Machine-learning estimates, not calculations

* Al2O3 (R-3c), Fe migration by the interstitial mechanism, corundum, charge 0: estimated DFT-HSE06 migration barrier 1.92 eV
* scandium sesquioxide (Ia$\bar{3}$), diffusion of scandium-site tantalum via scandium vacancies, bixbyite, singly negative: surrogate DFT-r2SCAN migration barrier 3.22 eV